Approximate values from a learned model for possibly hypothetical materials.

We ran ML-DFT (r2SCAN) on AlGaPd₄PtRh₄Au in No. 1 and found that its interband ε_2 at 0.5 eV is 129.
We ran ML-DFT (r2SCAN) on Ni3AuSb8 in R-3 and found that its interband ε_2 at 0.5 eV is 33.8.
When Sr₃Zn₄Sn₂ intermetallic in No. 12 is calculated with ML-DFT (r2SCAN), the interband ε_2 at 0.5 eV is 23.6.
We ran ML-DFT (r2SCAN) on Ag₂AuCr₈ intermetallic in No. 12 and found that its interband ε_2 at 0.5 eV is 40.7.
When hafnium zinc germanide (Hf₄Zn₃Ge) in No. 6 is calculated with ML-DFT (r2SCAN), the interband ε_2 at 0.5 eV is 48.
When Zr₂WIn₃ intermetallic in No. 166 is calculated with ML-DFT (r2SCAN), the interband ε_2 at 0.5 eV is 43.5.
We ran ML-DFT (r2SCAN) on Hf₃Ti₃SiAs₂ in No. 189 and found that its interband ε_2 at 0.5 eV is 41.8.
We ran ML-DFT (r2SCAN) on SnReAl₉ intermetallic in No. 194 and found that its interband ε_2 at 0.5 eV is 72.
When Ac3Rh3Bi in R-3m is calculated with ML-DFT (r2SCAN), the interband ε_2 at 0.5 eV is 41.2.
We ran ML-DFT (r2SCAN) on La₂Cu₂Nb intermetallic in No. 71 and found that its interband ε_2 at 0.5 eV is 74.
We ran ML-DFT (r2SCAN) on magnesium palladium telluride (Mg₂PdTe) in No. 63 and found that its interband ε_2 at 0.5 eV is 8.5.
We ran ML-DFT (r2SCAN) on Ba₂Tb₂Mg₃Cd₂Sn₂ in No. 186 and found that its interband ε_2 at 0.5 eV is 31.5.